# Values estimated by a neural network for possibly hypothetical materials (not simulated directly)

[ML-r2SCAN+rVV10] 1L-phosphorene in contact with Os(0001): unrelaxed work of separation W_sep = 3.72 J m⁻²
[ML-r2SCAN+rVV10] 1L-PtSe2 in contact with Re(10-10): unrelaxed work of separation W_sep = 3.55 J m⁻²
[ML-r2SCAN+rVV10] monolayer MoTe2 on Fe(110): unrelaxed work of separation W_sep = 1.43 J m⁻²
[ML-r2SCAN+rVV10] 1L-InSe in contact with graphite: unrelaxed work of separation W_sep = 0.26 J m⁻²
[ML-r2SCAN+rVV10] 1L-SnO in contact with Au(110): unrelaxed work of separation W_sep = 1.25 J m⁻²
[ML-r2SCAN+rVV10] 1L-Sb2Te3 in contact with RhTe2: unrelaxed work of separation W_sep = 0.35 J m⁻²
[ML-r2SCAN+rVV10] 1L-MoS2 in contact with Zn(10-10): unrelaxed work of separation W_sep = 0.43 J m⁻²
[ML-r2SCAN+rVV10] 1L-InSe in contact with RuAl(110): unrelaxed work of separation W_sep = 2.50 J m⁻²
[ML-r2SCAN+rVV10] 1L-antimonene in contact with Pb(100): unrelaxed work of separation W_sep = 0.38 J m⁻²
[ML-r2SCAN+rVV10] 1L-Bi2Se3 in contact with Nb2CS2: unrelaxed work of separation W_sep = 0.27 J m⁻²
[ML-r2SCAN+rVV10] monolayer GaS on WSi2(110): unrelaxed work of separation W_sep = 0.63 J m⁻²
[ML-r2SCAN+rVV10] 1L-SnO in contact with Re(0001): unrelaxed work of separation W_sep = 1.65 J m⁻²